Cs2Bi6Sb3 (Imm2) by ML-r2SCAN+rVV10 -> shear modulus 9 GPa
AlAcBaS4 (No. 11) by ML-r2SCAN+rVV10 -> formation energy -2.1 eV per atom
NaRb2P (No. 194), at 300 K by ML-r2SCAN+rVV10 -> isotopically pure lattice thermal conductivity 1.1 W/(m K)
ZnPd2Si2 (No. 164) by ML-r2SCAN, quasi-harmonic to first order -> mean linear thermal expansion at 300 K by r2SCAN 13 10⁻⁶/K
Ho2S5O13 (No. 2) by ML-r2SCAN+rVV10 -> hole mass 9 m_e
Bi(0001)/CeO2(111) interface by ML-r2SCAN+rVV10 with HSE06 band edges -> electron barrier 0.9 eV
Tc-doped Ni at 600 K by ML-r2SCAN -> free energy of segregation to grain boundaries -0.2 eV
P2/c YTaO4(11-1) on Pnma MoO3(100) by ML-r2SCAN+rVV10 with HSE06 band edges -> valence offset (film less substrate) 1.7 eV
PbZr0.75Ti0.25O3/SrZr0.75Ti0.25O3 on PrScO3(001) by an ML model of a dielectric-dependent hybrid with spin–orbit coupling (remark: this method failed a lab check) -> electron barrier from the first layer into the second 0.4 eV
AlInZn2SeS4 (No. 10) by ML-r2SCAN+rVV10 -> bulk modulus 43 GPa
Ti0.68Hf0.22Ba0.1Ox glass by ML-r2SCAN+rVV10 (remark: a learned potential made the glass) -> formation energy -3.4 eV/atom
Pt3Mo on amorphous Al2O3 with 2 O/nm² between them by ML-r2SCAN (remark: a learned potential made the glass; this method failed a lab check) -> effective work function 5.3 eV
Ge(110) deposited on NaInS2(10-14) by ML-r2SCAN+rVV10 with HSE06 band edges -> valence offset (film less substrate) 2.4 eV
amorphous Al75Te18Ti7 oxide by ML-r2SCAN (remark: a learned potential made the glass) -> formation energy -2.8 eV/atom
TiZr3Ba4S12 (No. 155) by ML-r2SCAN+rVV10 (remark: without LO-TO splitting) -> highest zone-center phonon frequency 402 cm⁻¹
Ni3Zn2O8 (No. 212) by ML-r2SCAN+U -> mean electron effective mass 1.4 electron masses
Nb5SbO15 (No. 85) by ML-r2SCAN+rVV10 -> static dielectric constant 44
CdS1−xTex (x = 0.4375)/CdxMg1−xSe (x = 0.875) interface, coherently strained to (110)-oriented GaP0.3125Sb0.6875 by ML-HSE06 with spin–orbit coupling (remark: this method failed a lab check) -> hole barrier from the first layer into the second 0.5 eV
Al2Mn3Si3O12 garnet by ML-r2SCAN+U, with HSE06's ε∞ -> static dielectric constant 12
Te2O3F3 (No. 148) by ML-r2SCAN+rVV10 -> mean electron effective mass 1.4 electron masses
Zr(0001) on KCl(001) (rock salt structure) by ML-r2SCAN+rVV10 with HSE06 band edges -> electron barrier 1.6 eV
Ag (P63/mmc), dilute Cu solute by ML-r2SCAN -> heat of solution from its element 0.4 eV
Y5AsTe5 (No. 12) by ML-r2SCAN -> resistivity at 300 K 36 μΩ cm
Pt5Pd12Ga3Zn12La9 (0 0 1) surface (No. 71) by ML-r2SCAN -> adsorption energy of H by r2SCAN -0.5 eV